Neural-network predictions for possibly hypothetical materials

## CsEr3Se5 [Pnma]
ML-r²SCAN+rVV10 results
CBM effective mass: 0.61 m_0

## trigonal Cd$_3$Te$_2$Se [P3m1]
ML-r²SCAN+rVV10 results
CBM effective mass: 0.098 m_0

## trigonal Cu$_3$ZrTeI$_5$ [P3$_1$]
ML-r²SCAN+rVV10 results
CBM effective mass: 1.61 m_0

## rhombohedral BaSrCa$_2$P$_2$N$_6$ [R3]
ML-r2SCAN meta-GGA results
CBM effective mass: 0.84 m_0